In place of calculations or measurements, all entries below give a machine-learned model's estimate of what the named method would yield. Some random noise has been added.

The predicted binding energy (separated minus paired, all defects neutral) for the 1NN complex of a single Ru interstitial with the Au_Ge substitutional defect in SiGe, ordered as zinc blende (the real alloy is random), using ML-estimated HSE06, is about 1.4 eV.
The ML-estimated HSE06 result for the binding energy (cost of moving the two defects far apart, all species neutral) of the nearest-neighbour configuration of the Co_i defect and the Ru interstitial in SiGe is about 0.8 eV.
Using ML-estimated HSE06, we find that the binding energy of the added interstitial for the defect in silicon made by adding a single O interstitial to a single InV defect (remark: all defects neutral) is 2.1 eV.
Using ML-estimated HSE06, we find that the binding energy (separated minus paired, all defects neutral) for SiGe, ordered as zinc blende (the real alloy is random) containing one Be atom in place of a host Si atom and a single vanadium interstitial as nearest neighbours is 2.43 eV.
In this work, the neutral-state binding energy for the nearest-neighbour configuration of the Zr_Ge substitutional defect and B at a site normally held by Ge in germanium at the ML-estimated HSE06 level is about 1.0 eV.
We consider SiGe with substitutional Pd on the Si site sitting right next to the F_i defect, for which the ML-estimated HSE06 binding energy (neutral pair relative to its separate neutral parts, positive if bound) is 0.60 eV.
Going by ML-estimated HSE06, the interstitial trapping energy (energy before capture minus energy after, neutral charge states throughout) for an extra Pt atom between lattice sites bound to the B4V complex in Ge should be about 3.75 eV.
We report the ML-estimated HSE06 pair dissociation energy (energy needed to split the neutral pair into isolated neutral defects) for a single Zr atom replacing Ge and Pt on a host lattice site on neighbouring sites in germanium as 1.14 eV.
The ML-estimated HSE06 functional places the defect-defect binding energy for SiGe, ordered as zinc blende (the real alloy is random) containing a single Co atom replacing Si and Co at a site normally held by Ge as nearest neighbours (remark: all defects neutral) at 0.26 eV.
Q: What is the ML-estimated HSE06 overall cluster binding energy (all species neutral, positive when more stable than the fully separated parts) for the N3TeV cluster in germanium? A: about 8.55 eV.
ML-estimated HSE06 | the 1NN complex of Sb on a host lattice site with substitutional F on the Ge site in Ge (Fd-3m) | binding energy (neutral pair relative to its separate neutral parts, positive if bound) | about 1.02 eV
For reference, the ML-estimated HSE06 pair binding energy (energy of the isolated neutral defects minus that of the neutral pair) for Mg occupying one Si site and S on the Ge sublattice in adjacent positions in the SiGe lattice is 2.3 eV.
Property: interstitial detachment energy (cost of moving the added interstitial far from the cluster, all species neutral); system: silicon containing a single Cu interstitial attached to a vacancy decorated with two Sn on adjacent substitutional sites; ML-estimated HSE06 value: 2.8 eV.
If you need the pair binding energy (energy of the isolated neutral defects minus that of the neutral pair) for a complex of the Ag-on-Ge substitution and Cd occupying one Ge site at nearest-neighbour separation in SiGe, ordered as zinc blende (the real alloy is random), ML-estimated HSE06 gives 0.7 eV.
Here the neutral-pair binding energy (positive when the pair is more stable than its separate neutral parts) for a pair of adjacent defects in SiGe (F-43m) comprising S substituting for Si and a single C interstitial is given by ML-estimated HSE06 as about 1.7 eV.
